# Estimates from a network trained on simulations

SrZr(BO3)2 (space group Pnn2) by ML-r2SCAN meta-GGA → distance to the next valence band 0.005 eV
Rb2Zn3S4 (space group Ibam) by ML-r2SCAN+rVV10 → electron mass (along c) 0.30 m_e